Rough figures, taken from calculations and perturbed at random

{"compound": "elemental silicon-I", "system": "Sb-Sb pair (Sb(Si)–Sb(Si))", "method": "approximate DFT-HSE06", "pairing energy (energy cost of separating the pair) for neutral defects [eV]": -0.26}
{"compound": "quartz (silicon(IV) oxide)", "space_group": "P3221, No. 154", "system": "Hf-K pair (Hf(Si)–K(i))", "method": "approximate DFT-HSE06", "remark": "the host may rearrange around Hf_Si–K_i(-1)", "(-1/+1) level relative to the valence band maximum [eV]": 5.71}
{"compound": "rock salt magnesium monoxide", "system": "Li-Ti pair (Li(Mg)–Ti(Mg))", "method": "approximate DFT-HSE06", "(0/+1) level relative to the valence band maximum [eV]": 3.28}
{"compound": "wurtzite gallium mononitride", "system": "As-vacancy pair (As(N)–V(N))", "method": "approximate DFT-HSE06", "pairing energy (energy cost of separating the pair) for Fermi level at the conduction band minimum [eV]": 1.26}
{"compound": "m-hafnium(IV) oxide", "system": "N-N pair (N(i)–N(i))", "method": "approximate DFT-HSE06", "remark": "N_i–N_i(+6) may not be converged; N_i can rearrange into a lower defect", "pairing energy (energy cost of separating the pair) for Fermi level at the host's own trapped hole's level [eV]": -1.46}
{"compound": "SiC", "space_group": "P63mc", "system": "B migration by the interstitial mechanism, 4H, charge +3", "method": "approximate DFT-HSE06", "ΔEm for migration in the (0 0 1) plane [eV]": 1.91}
{"compound": "Al2O3", "space_group": "R-3c", "system": "Ga migration by the interstitial mechanism, corundum, charge +3", "method": "approximate DFT-HSE06", "migration barrier for 3D percolation [eV]": 2.29}
{"compound": "ordered Hf0.5Zr0.5O2", "space_group": "Pc, No. 7", "system": "Al-Ga pair (Al(Zr)–Ga(Hf)), modeled as an ordered alloy", "method": "approximate DFT-HSE06", "remark": "the host may rearrange around Al_Zr–Ga_Hf(0)", "(-2/0) level relative to the valence band maximum [eV]": 1.12}
{"compound": "beta-Ga2O3", "space_group": "C2/m", "system": "Al on Ga's site next to Li on Ga's site", "method": "approximate DFT-HSE06", "pairing energy (energy cost of separating the pair) for Al(Ga)⁰ + Li(Ga)⁻² ⇌ (Al(Ga)–Li(Ga))⁻² [eV]": 0.24}
{"compound": "β-trisilicon tetranitride", "system": "C-Mg pair (C(N)–Mg(Si))", "method": "approximate DFT-HSE06", "remark": "C_N–Mg_Si(+3) can rearrange into a lower defect; C_N–Mg_Si can rearrange into a lower defect", "(+2/+3) level relative to the valence band maximum [eV]": 0.2}
{"compound": "c-diindium trioxide", "system": "Si-vacancy pair (Si(In)–V(In))", "method": "approximate DFT-HSE06", "remark": "the host may rearrange around Si_In–v_In(+1)", "(-2/+1) level relative to the valence band maximum [eV]": 1.75}
{"compound": "zinc monosulfide (ZnS)", "space_group": "F-43m, No. 216", "system": "interstitial Sn diffusion, zinc-blende, q=0", "method": "approximate DFT-r2SCAN", "remark": "The lowest form's or the saddle's largest moves, in the smaller cell and then in HSE06, add up to over 0.8 Å, so HSE06's value is less sure", "migration barrier for 3D percolation [eV]": 0.7}
{"compound": "carbon (C)", "space_group": "Fd-3m, No. 227", "system": "interstitial Sb diffusion, diamond-cubic, q=+1, unpaired electrons: 2", "method": "approximate DFT-HSE06", "remark": "The final single points moved r2SCAN's barrier by +0.16 eV, so it depends on the k-points, or on which electronic state a run finds; If the spin changes on the way, to 0 unpaired electrons, the barrier in r2SCAN could be as low as 5.20 eV; If the spin changes on the way, to 0 unpaired electrons, the barrier in HSE06 could be as low as 5.27 eV", "migration barrier for 3D percolation [eV]": 6.2}
{"compound": "germanium(IV) oxide (GeO2)", "space_group": "P42/mnm, No. 136", "system": "interstitial N diffusion, rutile, q=-1", "method": "approximate DFT-r2SCAN", "migration barrier for 3D percolation [eV]": 2.07}
{"compound": "yttrium oxide fluoride (YOF)", "space_group": "R-3m, No. 166", "system": "interstitial Mg diffusion, rhombohedral, q=+2", "method": "approximate DFT-HSE06", "remark": "The lowest form's or the saddle's largest moves, in the smaller cell and then in HSE06, add up to over 0.8 Å, so HSE06's value is less sure", "migration barrier for 3D percolation [eV]": 2.88}
{"compound": "zinc monoselenide (ZnSe)", "space_group": "F-43m, No. 216", "system": "Zn-vacancy-assisted migration of Zn-site Cu, zinc-blende, q=-3", "method": "approximate DFT-r2SCAN", "remark": "The guest and the vacancy have formal charges of one sign, so they may repel, and be kept together only by the definition", "migration barrier for 3D percolation [eV]": 1.31}
{"compound": "2H-tungsten(IV) selenide", "system": "N-H pair (N(Se)–H(i))", "method": "approximate DFT-HSE06", "pairing energy (energy cost of separating the pair) for Fermi level in the middle of the gap [eV]": 2.63}
{"compound": "cubic Sc2O3", "space_group": "Ia-3", "system": "Zr on Sc's site next to a vacancy of Sc", "method": "approximate DFT-HSE06", "remark": "the host may rearrange around Zr_Sc–v_Sc(+1)", "pairing energy (energy cost of separating the pair) for Zr(Sc)⁺¹ + V(Sc)⁰ ⇌ (Zr(Sc)–V(Sc))⁺¹ [eV]": 0.34}
{"compound": "gallium(III) antimonide (GaSb)", "space_group": "F-43m, No. 216", "system": "Ga-vacancy-assisted migration of Ga-site Al, zinc-blende, q=-3", "method": "approximate DFT-r2SCAN", "migration barrier for 3D percolation [eV]": 1.81}
{"compound": "InGaZnO4", "space_group": "P2/m", "system": "Al on Zn's site next to Sn on In's site, an ordered alloy", "method": "approximate DFT-HSE06", "pairing energy (energy cost of separating the pair) for Al(Zn)⁺¹ + Sn(In)⁺¹ ⇌ (Al(Zn)–Sn(In))⁺² [eV]": -0.43}
{"compound": "cubic gallium monoarsenide", "system": "As-B pair (As(Ga)–B(Ga))", "method": "approximate DFT-HSE06", "(0/+1) level relative to the valence band maximum [eV]": 0.9}
{"compound": "monoclinic zirconium(IV) oxide", "space_group": "P21/c, No. 14", "system": "Ga-Ta pair (Ga(Zr)–Ta(Zr))", "method": "approximate DFT-HSE06", "remark": "the host may rearrange around Ga_Zr–Ta_Zr(+2); the host may rearrange around Ga_Zr(+1)", "pairing energy (energy cost of separating the pair) for Ga(Zr)⁺¹ + Ta(Zr)⁺¹ ⇌ (Ga(Zr)–Ta(Zr))⁺² [eV]": -0.12}
{"compound": "diamond-cubic germanium", "system": "C-Si pair (C(Ge)–Si(Ge))", "method": "approximate DFT-HSE06", "pairing energy (energy cost of separating the pair) for C(Ge)⁰ + Si(Ge)⁰ ⇌ (C(Ge)–Si(Ge))⁰ [eV]": -0.01}
{"compound": "zinc blende Si0.5Ge0.5", "system": "P-vacancy pair (P(Si)–V(Ge)), modeled as an ordered alloy", "method": "approximate DFT-HSE06", "remark": "P_Si–v_Ge(-2) can rearrange into a lower defect; P_Si(+1) can rearrange into a lower defect; v_Ge(-3) can rearrange into a lower defect", "pairing energy (energy cost of separating the pair) for Fermi level at the conduction band minimum [eV]": 1.21}